formula; space group; functional; electronic polarisability [Å³ per formula unit]
Sc2S3; Cc; ML-r2SCAN and r2SCAN+rVV10; 17.1
PuBiK2O6; Fm-3m; ML-r2SCAN+U and HSE06; 22.7
AlRhO3; R-3c; ML-HSE06; 6.36
Ba3AsN; Pnma; ML-HSE06; 25.5
Ag2SrSiSe2S2; C2; ML-HSE06; 27.8
CuSrCa3O6; R-3c; ML-HSE06; 19.7
RuLuCa2O6; Pc; ML-r2SCAN and HSE06; 16.8
CsYS2; R-3m; ML-r2SCAN and r2SCAN+rVV10; 14.8
VSb2S5; C2/c; ML-HSE06; 32.5
YAcCa2O6; Pc; ML-HSE06; 16.4
PtCaBi2O6; P21/c; ML-HSE06; 20.4
Ti9PdO20; I-4; ML-HSE06; 50.9